Predictions of a model fitted to DFT for possibly hypothetical materials (not simulated directly)

With ML-DFT-r2SCAN, we obtain for Sn3Mo3Ti4 (Amm2) a volume-normalised absorption cross-section of a small spherical particle in water over 400–700 nm of 10.9 μm²/μm³.
With ML-DFT-r2SCAN, we obtain for MgZnSe2 (Pmc21) a maximum longitudinal piezoelectric voltage coefficient of 61 mV m/N.